rhombohedral Zr6Be3Al3Ni2Rh4 in R-3m was studied in ML-DFT-r2SCAN, where its absorption of a small sphere in water (400 to 700 nm) equals 13.9 μm²/μm³.
Sc2Ni3N6 in Cmmm was studied in ML-DFT-r2SCAN, where its absorption of a small sphere in water (400 to 700 nm) equals 18.5 μm²/μm³.
Within ML-DFT-r2SCAN, rhombohedral Ca6Pd2Sn in R3m is found to have an absorption of a small sphere in water (400 to 700 nm) of 30.5 μm²/μm³.
Within ML-DFT-r2SCAN, Sr7CaCu16Sb2As14 in Amm2 is found to have an absorption of a small sphere in water (400 to 700 nm) of 13.3 μm²/μm³.
Within ML-DFT-r2SCAN, tetragonal AgMn3 in I4/mmm is found to have an absorption of a small sphere in water (400 to 700 nm) of 16.5 μm²/μm³.
orthorhombic CaLiZn in Imm2 was studied in ML-DFT-r2SCAN, where its absorption of a small sphere in water (400 to 700 nm) equals 40.9 μm²/μm³.
tetragonal Y3W2N6 in I4/mmm was studied in ML-DFT-r2SCAN, where its absorption of a small sphere in water (400 to 700 nm) equals 9.7 μm²/μm³.
Within ML-DFT-r2SCAN, tetragonal V2NiS3Ge4 in P-4m2 is found to have an absorption of a small sphere in water (400 to 700 nm) of 11.4 μm²/μm³.
Within ML-DFT-r2SCAN, rhombohedral CrW2Se4S2 in R3m is found to have an absorption of a small sphere in water (400 to 700 nm) of 6.06 μm²/μm³.
Within ML-DFT-r2SCAN, orthorhombic Sc21Ge7Sb3S11 in Cmmm is found to have an absorption of a small sphere in water (400 to 700 nm) of 16.0 μm²/μm³.
tetragonal TaK2Pt3 in P4/mmm was studied in ML-DFT-r2SCAN, where its absorption of a small sphere in water (400 to 700 nm) equals 19.0 μm²/μm³.
rhombohedral Zr8S13Cl in R3 was studied in ML-r2SCAN+rVV10, where its absorption of a small sphere in water (400 to 700 nm) equals 7.45 μm²/μm³.